Neural-network predictions for materials that may not exist (not simulated directly).

Task: estimate the ML-r2SCAN result for Hf$_8$CoGe$_2$P$_3$ (space group No. 51) (remark: probably metallic, and in good metals electrons carry most of the heat).
Answer: minimum lattice thermal conductivity 0.832 W/(m K)

Task: estimate the ML-r2SCAN result for Mg$_3$Rh$_2$H$_{12}$ (space group No. 147).
Answer: minimum lattice thermal conductivity 1.57 W/(m K)

Task: estimate the ML-r2SCAN result for ScTa$_2$Ru$_3$ (space group No. 5) (remark: probably metallic, and in good metals electrons carry most of the heat).
Answer: minimum lattice thermal conductivity 0.95 W/(m K)

Q: What does ML-r2SCAN give for GeP$_2$ (germanium diphosphide) (space group No. 205) (remark: probably metallic, and in good metals electrons carry most of the heat)?
A: The minimum lattice thermal conductivity is 1.15 W/(m K).